Machine-learning estimates, not calculations

## monoclinic HfZrO4 (HZO) (space group Pc), complex formed by an oxygen vacancy and a copper interstitial defect, ordered arrangement of the alloy atoms
estimated HSE06 results
binding energy Eb for V(O)^{0} + Cu(i)^{-1} → (V(O)–Cu(i))^{-1} (positive means attraction): 1.38 eV

## zinc-blende SiGe (space group F-43m), Ga on Si's site next to Se on Ge's site, an ordered alloy
surrogate HSE06 results
binding energy Eb for Fermi energy at mid-gap (positive means attraction): 1.13 eV

## cubic diamond (carbon), complex formed by a substitutional gallium impurity and a substitutional sulfur impurity
ML-estimated HSE06 results
binding energy Eb for Fermi energy at mid-gap (positive means attraction): 2.52 eV

## rutile GeO2 (space group P42/mnm), F on O's site next to interstitial Mn
ML-estimated HSE06 results
binding energy Eb for Fermi energy at the conduction band edge (positive means attraction): 0.33 eV

## tetragonal strontium titanate (space group I4/mcm), complex formed by a selenium substitutional on oxygen and interstitial oxygen
surrogate HSE06 results
binding energy Eb for Se(O)^{+6} + O(i)^{+1} → (Se(O)–O(i))^{+7} (positive means attraction): 0.4 eV

## Si (silicon), complex formed by a substitutional selenium impurity and a substitutional strontium impurity
ML-estimated HSE06 results
binding energy Eb for Fermi energy at the valence band edge (positive means attraction): 1.17 eV

## 4H-silicon carbide, complex formed by a sulfur substitutional on carbon and a copper interstitial defect
ML-estimated HSE06 results
binding energy Eb for neutral defects (positive means attraction): 1.31 eV

## AlAs (aluminum arsenide), complex formed by a molybdenum substitutional on aluminum and interstitial aluminum
estimated HSE06 results
binding energy Eb for Mo(Al)^{-1} + Al(i)^{+1} → (Mo(Al)–Al(i))^{0} (positive means attraction): 1.44 eV